AlMgNO [P4_2/m]; ML-DFT (r2SCAN); bulk modulus: 145 GPa
BaO8Rb2Te2 [P2_1/c]; ML-r²SCAN+U; bulk modulus: 30 GPa
Co2NiCuN [P4/mmm]; ML-DFT (r2SCAN); bulk modulus: 215 GPa
AuBiInIr [P3m1]; ML-DFT (r2SCAN); bulk modulus: 112 GPa